Calculated results with some random noise added

[approximate HSE06] silicon, 1NN complex of substitutional Bi on the Si site with one Zn atom in place of a host Si atom: fixed-charge binding energy (q = 0) = 1.03 eV
[approximate HSE06] zinc-blende GaAs, B in place of one Ga atom next to a Te_As substitution: binding energy at E_F = mid-gap = 0.22 eV
[approximate HSE06] wurtzite GaN, Li_Ga-Sc_Ga pair: association energy for Li_Ga(-1) + Sc_Ga(0) → Li_Ga–Sc_Ga(-1) = 0.35 eV
[approximate HSE06] monoclinic HfO2, Cu_i defect as a nearest neighbour of Al occupying one Hf site: transition level above valence band (+3/+2) = 0.79 eV
[approximate r2SCAN] Au in Fm-3m, Ga hopping via vacancies, fcc, on Au's site, paired with a vacancy of Au: migration energy (in all three dimensions) = 0.3 eV
[approximate r2SCAN] θ-Al2O3, C on O moving with a neighbouring V_O in the 0 charge state (remark: r2SCAN's barrier changed by +0.39 eV from the smaller supercell to the larger, so it may not be converged in the cell's size): activation energy for migration (along [0 1 0]) = 3.28 eV
[approximate HSE06] InGaZnO4 in P2/m, complex of Sn at a Ga site and an extra, interstitial H atom, an ordered alloy: ε(+2/0) referenced to the valence band edge = 3.06 eV
[approximate HSE06] rhombohedral LaAlO3, Mg on the Al sublattice directly beside the Mg-on-Al substitution (remark: the host may rearrange around Mg_Al–Mg_Al(+2)): binding energy (positive if they attract) (Mg_Al(+1) + Mg_Al(+1) → Mg_Al–Mg_Al(+2)) = 0.65 eV
[approximate HSE06] wurtzite ZnO in P63mc, complex of Li substituting for Zn and S on the O sublattice at nearest-neighbour separation (remark: Li_Zn probably holds its hole too weakly here; the host may rearrange around S_O(+2)): energy gain upon Li_Zn(-1) + S_O(+2) → Li_Zn–S_O(+1) = 1.63 eV
[approximate HSE06] α-quartz SiO2, Mg_Si-Mg_Si complex (remark: Mg_Si–Mg_Si(-3) may not be converged; Mg_Si–Mg_Si(-4) may not be converged; Mg_Si–Mg_Si can rearrange into a lower defect): transition level above valence band (-3/-4) = 5.35 eV
[approximate HSE06] zinc-blende BAs, missing As atom (remark: v_As(0) can rearrange into a lower defect; v_As(-1) can rearrange into a lower defect): 0/-1 transition level relative to the CBM (downward) = 0.49 eV
[approximate r2SCAN] Ga2O3 in C2/m, Ge interstitial with charge +4, β-phase (remark: In r2SCAN a form with the displaced host atom further from the guest, or the host further rearranged, lies up to 0.1 eV below the lowest compact form): energy barrier for diffusion (excluding formation) (along [0 0 1]) = 0.56 eV
[approximate HSE06] zinc-blende ZnSe, Zr on interstitial sites carrying total charge +2, unpaired electrons: 2 (remark: The search reached its limit of time before it had tried every likely hop, so a lower path is likelier than usual; If the spin changes on the way, to 0 unpaired electrons, the barrier in r2SCAN could be as low as 0.74 eV; If the spin changes on the way, to 0 unpaired electrons, the barrier in HSE06 could be as low as 0.90 eV): activation energy for migration (in all three dimensions) = 1.44 eV
[approximate HSE06] β-Si3N4, oxygen interstitial beside magnesium replacing a silicon atom (remark: Mg_Si–O_i(0) can rearrange into a lower defect; Mg_Si–O_i can rearrange into a lower defect): transition level above valence band (0/-1) = 0.87 eV
[approximate HSE06] HfZrO4 in Pc, nearest-neighbour pair of Y substituting for Hf and C substituting for O, an ordered alloy: E(+1/-1) − E_VBM = 3.83 eV
[approximate HSE06] zinc-blende GaP, single Ga vacancy with Mg at a site normally held by Ga as its nearest neighbour (remark: Mg_Ga–v_Ga(0) can rearrange into a lower defect; Mg_Ga–v_Ga(-1) can rearrange into a lower defect; Mg_Ga–v_Ga can rearrange into a lower defect): transition level above valence band (0/-1) = 0.82 eV